Approximate values from a learned model for possibly hypothetical materials.

monolayer HfS2 on Ag(110)
functional: ML-r²SCAN+rVV10
unrelaxed work of separation: 0.82 J/m²

CuRa2O2Cl2 [#139]
functional: ML-DFT (r2SCAN)
hole mass: 0.64 m_e

NiBCrO4 [#91]
functional: ML-r²SCAN+U
hole mass: 8.1 m_e

Li-ended LiAlO2(101)/Rh(001) interface
functional: ML-r²SCAN+rVV10 with HSE06 band edges
electron barrier: 2.84 eV

Pu3O7(001) surface [#136]
functional: ML-DFT (r2SCAN)
adsorption energy of H2O by r2SCAN: -0.82 eV

MnAg2Na2Cl6 [#12]
functional: ML-r²SCAN+U
electron effective mass: 0.43 m_e

InN(11-20)/rhombohedral Al2O3(0001) junction
functional: ML-r²SCAN+rVV10
remark: this method failed a lab check
work of separation: 1.49 J/m²

CuIn5S8 [C2]
functional: ML-hybrid DFT (HSE06)
estimated band gap: 1.41 eV

TaSi4 [#8], neutral Ta monovacancy (V_{Ta}), tantalum-rich environment
functional: ML-DFT (r2SCAN)
formation energy: 3.10 eV

Ge3BiSbSe6 [#15]
functional: ML-r²SCAN+D4
bulk modulus: 23.0 GPa

MoNi3 [P63/mmc], neutral Mo vacancy, Mo-rich
functional: ML-DFT (r2SCAN)
formation energy: 1.80 eV

In0.5625Al0.125Ga0.3125As/In0.9375Ga0.0625As0.1875P0.8125 on GaAs(001)
functional: ML-HSE06 + SOC
remark: this method failed a lab check
hole barrier from the first layer into the second: 0.30 eV

amorphous Ti60Nb40 oxide
functional: ML-DFT (r2SCAN)
remark: a learned potential made the glass
static dielectric constant: 28.9

crystalline Zr3TiN4 on amorphous HfO2
functional: ML-DFT (r2SCAN)
remark: a learned potential made the glass; this method failed a lab check
effective work function: 3.45 eV

MnGa(001)/cubic TaN(100) junction
functional: ML-r²SCAN+rVV10
remark: this method failed a lab check
work of separation: 2.63 J/m²

Pt2La2O7 [#227], neutral O monovacancy (V_{O}), oxygen-rich environment
functional: ML-DFT (r2SCAN)
formation energy: 2.91 eV

In7Se10 [#155], In monovacancy (V_{In})
functional: ML-r²SCAN+rVV10 with HSE06 band edges
remark: further charges may be stable
transition level above valence band (0/-1): 0.72 eV

ML BiOBr contacted by NbSe2
functional: ML-r²SCAN+rVV10
unrelaxed work of separation: 0.23 J/m²

a-Hf0.9Sc0.1O1.95/ML MoSe2
functional: ML-r²SCAN with hybrid band edges
remark: a learned potential made the glass; this method failed a lab check
electron barrier: 1.95 eV

Ag2PuF6 [P-31m]
functional: ML-hybrid DFT (HSE06)
estimated band gap: 2.71 eV

VGe2/3C-SiC(100) Schottky contact
functional: ML-r²SCAN with HSE06 band edges
remark: this method failed a lab check
electron barrier: 0.43 eV

a-B0.6Tm0.4O1.5/3C-SiC
functional: ML-r²SCAN with hybrid band edges
remark: a learned potential made the glass; this method failed a lab check; 4f levels left out
electron barrier: 3.40 eV

HgAgAs2Se4 [#14]
functional: ML-hybrid DFT (HSE06)
estimated band gap: 1.24 eV

Ge–Sb glass (46 at.% Ge and 54 at.% Sb)
functional: an ML model of a learned potential
density: 5.48 g/cm³

Y3Rh4Li(110) surface [#229]
functional: ML-RPBE
adsorption energy of O by RPBE: -1.31 eV

PtMg2Sm [#63], neutral Mg monovacancy (V_{Mg}), magnesium-rich environment
functional: ML-DFT (r2SCAN)
formation energy: 1.57 eV

TiWFe4BeSi [I41md]
functional: ML-DFT (r2SCAN)
shear modulus: 166 GPa

Ba10Sn5Te8S12 [I4/mmm], (001) surface, from the bulk band edges
functional: ML-hybrid DFT (HSE06)
ionization potential: 5.44 eV

Ti0.72Y0.16Al0.12Ox glass
functional: ML-r²SCAN+rVV10
remark: a learned potential made the glass
Young's modulus: 127 GPa

AlGaMn2O5(100) surface [#46]
functional: ML-DFT (r2SCAN)
surface energy: 1.22 J/m2

NbTaLi2O6 [#99]
functional: ML-DFT (PBEsol)
shear modulus: 63 GPa

HfLiRbSe3 [#12], absolute temperature 300 K
functional: ML-DFT (r2SCAN)
isotopically pure lattice thermal conductivity: 1.34 W/(m K)